Q: What does ML-r2SCAN+rVV10 give for K₅Ge₁₈Se₇₇ glass (remark: a learned potential made the glass)?
A: The mass density is 4.22 g/cm³.

Task: estimate the ML-r2SCAN+rVV10 result for amorphous Ge7S62Te31 (remark: a learned potential made the glass).
Answer: mass density 3.61 g/cm³